Estimated by a model fitted to DFT

Compound  Symmetry  Case  Theory  Remark  Result
BN  P63/mmc  Co migration by the interstitial mechanism, hexagonal, charge +3  ML-estimated r2SCAN  -  migration barrier 0.62 eV
monoclinic gallium(III) oxide  -  Li–P defect pair (Li_Ga–P_O)  ML-estimated HSE06  shallow levels aren't counted  trap level Et − Ev (+3/+1) 2.68 eV
zinc-blende GaAs  F-43m  La on Ga's site next to Zr on Ga's site  ML-estimated HSE06  -  complex binding energy ((La_Ga–Zr_Ga)^• formed from La_Ga^× + Zr_Ga^•, positive = bound) 0.05 eV
beta-silicon nitride  P6_3/m, hexagonal  Sc–Na defect pair (Sc_Si–Na_i)  ML-estimated HSE06  -  complex binding energy ((Sc_Si–Na_i)^× formed from Sc_Si′ + Na_i^•, positive = bound) 0.87 eV
monoclinic HfO2  P21/c  Se on O's site next to Si on Hf's site  estimated HSE06  -  complex binding energy (EF at midgap, positive = bound) 1.87 eV
zinc-blende boron arsenide  -  Br hopping between interstitial positions, charge state +1  ML-r2SCAN  -  migration barrier 1.78 eV
HZO (HfZrO4)  Pc, monoclinic  P–Ti defect pair (P_Hf–Ti_Hf), chemically ordered alloy  ML-estimated HSE06  -  complex binding energy (neutral defects, positive = bound) 1.16 eV
4H-SiC  P63mc  Cl on Si's site next to P on Si's site  ML-predicted HSE06  shallow levels aren't counted  trap level Et − Ev (+2/+1) 1.73 eV
cadmium telluride (CdTe)  -  vacancy–Cu defect pair (V_Te–Cu_i)  ML-HSE06  -  complex binding energy (EF at the CBM, positive = bound) 0.61 eV
zinc(II) oxide (ZnO)  -  migration of the Ge_Zn–V_Zn pair, charge state -2  ML-predicted r2SCAN  -  migration barrier 1.37 eV
ZrO2  P42/nmc  Mg migration by the interstitial mechanism, tetragonal, charge +2  ML-r2SCAN  -  migration barrier 2.17 eV
α-aluminum oxide  -  Be–vacancy defect pair (Be_Al–V_O)  ML-HSE06  -  complex binding energy ((Be_Al–V_O)^× formed from Be_Al′ + V_O^•, positive = bound) 1.09 eV
2H-MoS2  P63/mmc  Mg on Mo's site next to O on S's site  ML-predicted HSE06  -  complex binding energy ((Mg_Mo–O_S)′ formed from Mg_Mo′ + O_S^×, positive = bound) 0.74 eV
cubic diamond (carbon)  -  Ge–K defect pair (Ge_C–K_i)  estimated HSE06  shallow levels aren't counted  trap level Et − Ev (+1/-1) 5.26 eV
gallium antimonide (GaSb)  -  Ru hopping between interstitial positions, charge state +2  ML-estimated r2SCAN  -  migration barrier 0.92 eV
α-quartz SiO2  P3221  As on O's site next to Fe on Si's site  ML-predicted HSE06  -  complex binding energy (EF at the CBM, positive = bound) -0.71 eV
rutile titania  -  Fe hopping between interstitial positions, charge state +2  ML-estimated r2SCAN  -  migration barrier 1.45 eV
nickel (Ni)  -  migration of the C_Ni–V_Ni pair  estimated r2SCAN  -  migration barrier 1.31 eV
bixbyite In2O3  Ia-3  interstitial H next to interstitial H  ML-HSE06  -  complex binding energy ((H_i–H_i)^•• formed from H_i^• + H_i^•, positive = bound) -0.28 eV
germanium (Ge)  -  Ga–Ni defect pair (Ga_Ge–Ni_i)  ML-predicted HSE06  -  complex binding energy ((Ga_Ge–Ni_i)′ formed from Ga_Ge′ + Ni_i^×, positive = bound) 0.11 eV
A-type lanthana  -  Li–O defect pair (Li_i–O_i)  estimated HSE06  -  complex binding energy (EF at the CBM, positive = bound) 0.26 eV
HfSiO4  I41/amd  Ag migration by the interstitial mechanism, zircon-type, charge +2  ML-predicted HSE06  -  migration barrier 0.26 eV
garnet Y3Al5O12  -  Ca hopping between interstitial positions, charge state +2  surrogate HSE06  -  migration barrier 0.8 eV
cubic yttria  -  W–Zn defect pair (W_Y–Zn_Y)  ML-HSE06  -  complex binding energy (neutral defects, positive = bound) 4.02 eV